Estimated by a model fitted to DFT

Q: What does ML-estimated r2SCAN+rVV10 give for cubic Na2O (111) covered by hexagonal Pt2B (0001) (remark: this method failed a lab check: work of separation)?
A: The work of separation is 0.84 J/m^2.

Task: estimate the ML-estimated r2SCAN+rVV10 result for rhombohedral RbErS2 (0001) covered by cubic PrCd (110) (remark: this method failed a lab check: work of separation).
Answer: work of separation 0.24 J/m^2

Q: What does ML-estimated r2SCAN+rVV10 give for Pnma Cr3C2(101) on P63/mmc Ti(10-10)?
A: The work of separation is 5.66 J/m^2.

Q: What does ML-estimated r2SCAN+rVV10 give for cubic PbS (111) covered by hexagonal Nb3Se4 (11-20) (remark: this method failed a lab check: work of separation)?
A: The work of separation is 0.41 J/m^2.

Q: What does ML-estimated r2SCAN+rVV10 give for cubic ZnS (111)B covered by trigonal SnSe2 (0001)?
A: The work of separation is 0.33 J/m^2.

Task: estimate the ML-estimated r2SCAN+rVV10 result for P-6m2 ZrTe(11-20) on P-3m1 Mg3Sb2(0001) (remark: this method failed a lab check: work of separation).
Answer: work of separation 0.99 J/m^2

Task: estimate the ML-estimated r2SCAN+rVV10 result for hexagonal LaCu2 (10-10) covered by tetragonal NbPd3 (101).
Answer: work of separation 4.26 J/m^2

Q: What does ML-estimated r2SCAN+rVV10 give for rhombohedral Ba3Nb2O8 (0001) covered by orthorhombic BaI2 (001)?
A: The work of separation is 0.57 J/m^2.